Estimates for ideal, clean interfaces

We ran ML-predicted r2SCAN+rVV10 on tetragonal niobium arsenide (101) grown on hexagonal PtSn(10-11) and found that its separation work is 2.41 J m-2.
We ran ML-predicted r2SCAN+rVV10 on rhombohedral Bi4Se3(0001) grown on cubic praseodymium hexaboride (111) and found that its separation work is 0.5 J m-2.
When a film of nickel monoaluminide (110) on rock salt-type potassium chloride (110) is calculated with ML-predicted r2SCAN+rVV10 (remark: this method failed a lab check: a work of adhesion's change between two substrates), the ideal work of separation (W_sep) is 0.39 J m-2.
We ran ML-predicted r2SCAN+rVV10 on P4/nmm ZrSiSe(001) on Pnna GeAsSe(001) (remark: this method failed a lab check: work of separation) and found that its separation work is 0.31 J m-2.
When hexagonal niobium diboride (11-20) grown on cubic SrTl(110) is calculated with ML-predicted r2SCAN+rVV10, the separation work is 2.07 J m-2.
When F-43m YPtSb(100) on Fm-3m CaO(100) is calculated with ML-predicted r2SCAN+rVV10, the separation work is 0.81 J m-2.
When Pm-3m HfIr3(100) on Fm-3m Cu(111) is calculated with ML-predicted r2SCAN+rVV10, the separation work is 4.19 J m-2.